ML-r²SCAN shifted to the HSE06 gap predicts that monoclinic Li5P2N5 [C2/m, no. 12] has a long-wavelength refractive index of 1.95.
ML-r²SCAN shifted to the HSE06 gap predicts that orthorhombic CsMgScF6 [Imma, no. 74] has a long-wavelength refractive index of 1.437.
ML-r²SCAN+rVV10 shifted to the HSE06 gap gives UBa2I4 [C2/m] a long-wavelength refractive index of 2.32.
ML-r²SCAN shifted to the HSE06 gap+SOC gives Ba3AlSe4Cl [Pnma] a long-wavelength refractive index of 2.20.
ML-r²SCAN+U shifted to the HSE06 gap gives monoclinic Ca4Sb2O9 [Cc, no. 9] a long-wavelength refractive index of 1.85.
ML-r²SCAN shifted to the HSE06 gap gives monoclinic InP2IO8 [C2/m, no. 12] a long-wavelength refractive index of 1.86.
ML-r²SCAN shifted to the HSE06 gap predicts that Cd2CoPaO6 [P3m1] has a long-wavelength refractive index of 2.20.
ML-r²SCAN+rVV10 shifted to the HSE06 gap gives triclinic O5H4TiN10 [P-1, no. 2] a long-wavelength refractive index of 1.93.
ML-r²SCAN+rVV10 shifted to the HSE06 gap predicts that C17H16P4S [P-1] has a long-wavelength refractive index of 1.93.
ML-r²SCAN+rVV10 shifted to the HSE06 gap predicts that monoclinic Ac2Ag2Te3Se [Cm, no. 8] has a long-wavelength refractive index of 2.87.
ML-r²SCAN+U shifted to the HSE06 gap predicts that triclinic nickel ultraphosphate [P-1, no. 2] has a long-wavelength refractive index of 1.581.
ML-r²SCAN+rVV10 shifted to the HSE06 gap predicts that monoclinic RbBiP2S6 [P2_1, no. 4] has a long-wavelength refractive index of 2.43.
ML-r²SCAN+rVV10 shifted to the HSE06 gap predicts that C8H8SnN4O2 [Fdd2] has a long-wavelength refractive index of 1.81.
ML-r²SCAN shifted to the HSE06 gap gives hexagonal ordered Si0.875Ge0.125O2 [P-62m, no. 189] a long-wavelength refractive index of 1.506.
ML-r²SCAN+U shifted to the HSE06 gap gives Mn3SeO6 [R-3] a long-wavelength refractive index of 2.02.
ML-r²SCAN+U shifted to the HSE06 gap predicts that cubic BaCa2NiAs2O9 [F-43m, no. 216] has a long-wavelength refractive index of 1.85.